Properties predicted by machine learning for possibly hypothetical materials.

Q: What does ML-r2SCAN+rVV10 with HSE06 band edges give for Fm-3m LiBr(100) on R-3m RbLaS2(0001)?
A: The valence band lineup (LiBr measured from RbLaS2) is -4.2 eV.

Q: What does ML-r2SCAN+rVV10 with HSE06 band edges give for Fd-3m CoCr2O4(111) on P4/nmm LaOF(101)?
A: The valence band lineup (CoCr2O4 measured from LaOF) is 1.2 eV.

Task: estimate the ML-r2SCAN+rVV10 with HSE06 band edges result for I41/amd TiO2(101) on P21/c Pb2O3(10-1).
Answer: valence band lineup (TiO2 measured from Pb2O3) -0.9 eV

Task: estimate the ML-r2SCAN+rVV10 with HSE06 band edges result for the hexagonal CdSe(10-10)/AlInP2(100) [zincblende (110)] interface.
Answer: valence band lineup (CdSe measured from AlInP2) -0.2 eV

Q: What does ML-r2SCAN+rVV10 with HSE06 band edges give for the As2Se3(010)/AlInP2(100) [zincblende (110)] interface?
A: The valence band lineup (As2Se3 measured from AlInP2) is -0.1 eV.

Task: estimate the ML-r2SCAN+rVV10 with HSE06 band edges result for the CaHCl(001)/RbCaF3(100) interface.
Answer: valence band lineup (CaHCl measured from RbCaF3) 1.7 eV

Task: estimate the ML-r2SCAN+rVV10 with HSE06 band edges result for the MgMoN2(0001)/rhombohedral Al2O3(0001) interface.
Answer: valence band lineup (MgMoN2 measured from Al2O3) 5.3 eV

Q: What does ML-r2SCAN+rVV10 with HSE06 band edges give for the CaMoO4(001)/YF3(101) interface?
A: The valence band lineup (CaMoO4 measured from YF3) is 2.3 eV.

Q: What does ML-r2SCAN+rVV10 with HSE06 band edges give for P21/c La2SiO5(010) on Pa-3 RuTe2(110)?
A: The valence band lineup (La2SiO5 measured from RuTe2) is -2.2 eV.

Q: What does ML-r2SCAN+rVV10 with HSE06 band edges give for the Y6WO12(10-11)/AlNbO4(110) interface?
A: The valence band lineup (Y6WO12 measured from AlNbO4) is 0.4 eV.

Task: estimate the ML-r2SCAN+rVV10 with HSE06 band edges result for the ZnCN2(100)/HfS2(0001) interface.
Answer: valence band lineup (ZnCN2 measured from HfS2) 0.3 eV

Task: estimate the ML-r2SCAN+rVV10 with HSE06 band edges result for the ScN(100)/tetragonal BaTiO3(100) interface.
Answer: valence band lineup (ScN measured from BaTiO3) 2.0 eV

Q: What does ML-r2SCAN+rVV10 with HSE06 band edges give for the K2Se3(100)/Y6WO12(11-20) interface?
A: The valence band lineup (K2Se3 measured from Y6WO12) is 1.1 eV.

Task: estimate the ML-r2SCAN+rVV10 with HSE06 band edges result for P21/c La2Si2O7(001) on R-3m TlBiTe2(10-14).
Answer: valence band lineup (La2Si2O7 measured from TlBiTe2) -3.2 eV

Task: estimate the ML-r2SCAN+rVV10 with HSE06 band edges result for the SiSe2(110)/MgAl2O4(110) interface.
Answer: valence band lineup (SiSe2 measured from MgAl2O4) 1.4 eV

Task: estimate the ML-r2SCAN+rVV10 with HSE06 band edges result for P2/c ZnWO4(111) on P63/mmc InGaO3(10-12).
Answer: valence band lineup (ZnWO4 measured from InGaO3) 0.1 eV